Neural-network predictions for possibly hypothetical materials

YTa$_2$NbC$_4$O$_{16}$ (space group C2/c), V$_{\mathrm{O}}$
functional: ML-hybrid DFT (HSE06)
remark: further charges may be stable
(−1/0) charge transition level below the CBM: 0.40 eV

GdBiFe$_2$O$_6$ (space group P2$_1$/m), O$_{\mathrm{Fe}}$
functional: ML-hybrid DFT (HSE06)
remark: further charges may be stable
(−1/0) charge transition level below the CBM: 1.85 eV

ScVO$_4$ (space group Cmcm), Mg$_{\mathrm{Sc}}$
functional: ML-DD-RSH-CAM
remark: further charges may be stable
(−1/0) charge transition level below the CBM: 4.17 eV

Li$_2$MgUS$_4$ (space group P2/m), N$_{\mathrm{S}}$
functional: ML-DD-RSH-CAM
remark: further charges may be stable
(−1/0) charge transition level below the CBM: 1.92 eV

Na$_3$BP$_2$ (space group P2$_1$/c), O$_{\mathrm{Na}}$
functional: ML-r2SCAN with HSE06 band edges
remark: further charges may be stable
(−1/0) charge transition level below the CBM: 2.02 eV

Al$_2$GeO$_5$ (space group Pnma), O$_{\mathrm{i}}$
functional: ML-r2SCAN with HSE06 band edges
remark: further charges may be stable
(−1/0) charge transition level below the CBM: 2.66 eV

Al4SbP3 (space group P-43m), C on P's site
functional: ML-hybrid DFT (HSE06)
remark: further charges may be stable
(−1/0) charge transition level below the CBM: 1.28 eV

Gd2Ti4O11 (space group C2/c), Ti on Gd's site
functional: ML-hybrid DFT (HSE06)
remark: further charges may be stable
(−1/0) charge transition level below the CBM: 0.55 eV

Cu$_2$CdSnTeS$_3$ (space group Cm), V$_{\mathrm{Cu}}$
functional: ML-hybrid DFT (HSE06)
remark: further charges may be stable
(−1/0) charge transition level below the CBM: 0.88 eV

ordered GaSb$_{0.75}$As$_{0.25}$ (space group P$\bar{4}$3m), Fe$_{\mathrm{Ga}}$
functional: ML-DD-RSH-CAM
remark: further charges may be stable
(−1/0) charge transition level below the CBM: 0.35 eV

LiZn2AlTe4 (space group I-42m), N on Te's site
functional: ML-DD-RSH-CAM
remark: further charges may be stable
(−1/0) charge transition level below the CBM: 2.64 eV

BaGeHf$_3$O$_9$ (space group P$\bar{6}$c2), Ge$_{\mathrm{Hf}}$
functional: ML-r2SCAN with HSE06 band edges
remark: further charges may be stable
(−1/0) charge transition level below the CBM: 1.33 eV

Sr$_2$RhTaO$_6$ (space group I4/m), Ti$_{\mathrm{Ta}}$
functional: ML-hybrid DFT (HSE06)
remark: further charges may be stable
(−1/0) charge transition level below the CBM: 2.54 eV

luzonite Cu$_3$AsS$_4$, O$_{\mathrm{As}}$
functional: ML-r2SCAN with HSE06 band edges
remark: further charges may be stable
(−1/0) charge transition level below the CBM: 0.34 eV

Mg4Ta2O9 (space group P-3c1), Ta on Mg's site
functional: ML-r2SCAN with HSE06 band edges
remark: further charges may be stable
(−1/0) charge transition level below the CBM: 0.86 eV

AgAlSnS$_4$ (space group I$\bar{4}$), Ag$_{\mathrm{Al}}$
functional: ML-hybrid DFT (HSE06)
remark: further charges may be stable
(−1/0) charge transition level below the CBM: 1.82 eV